Estimates for ideal, clean interfaces

* Pm-3m ThTe(100) on Im-3m Ra(110): surrogate r2SCAN+rVV10 interface separation energy 1.22 J/m2
* ScPt3(100) with a Ti2AlN(0001) overlayer: surrogate r2SCAN+rVV10 interface separation energy 5.83 J/m2
* cubic GaN(100) with a SrGa4(112) overlayer: surrogate r2SCAN+rVV10 (remark: this method failed a lab check: work of separation) interface separation energy 3.1 J/m2
* RhTe(10-10) with an AuSn4(001) overlayer: surrogate r2SCAN+rVV10 interface separation energy 1.27 J/m2
* Pt(001) on top of ZnF2(110) (rutile type): surrogate r2SCAN+rVV10 (remark: this method failed a lab check: a work of adhesion's change between two substrates) work of interfacial separation per unit area 0.63 J/m2
* Sr2Si(010) with a hexagonal Co(10-10) overlayer: surrogate r2SCAN+rVV10 (remark: this method failed a lab check: work of separation) interface separation energy 2.48 J/m2
* Bi2Te3(0001) with an IrO2(100) overlayer: surrogate r2SCAN+rVV10 (remark: this method failed a lab check: work of separation) interface separation energy 0.46 J/m2
* V5Si3(110) with a Sn(101) overlayer: surrogate r2SCAN+rVV10 interface separation energy 2.82 J/m2
* fcc Co(100) with a Mo2N(001) overlayer: surrogate r2SCAN+rVV10 interface separation energy 3.73 J/m2
* Hf(10-11) with a PdCoO2(01-15) overlayer: surrogate r2SCAN+rVV10 interface separation energy 4.96 J/m2
* P63/mmc CuS(0001) on F-43m BeSe(111)A: surrogate r2SCAN+rVV10 (remark: this method failed a lab check: work of separation) interface separation energy 1.07 J/m2
* HfSiS(001) with a TiAl3(001) overlayer: surrogate r2SCAN+rVV10 interface separation energy 1.46 J/m2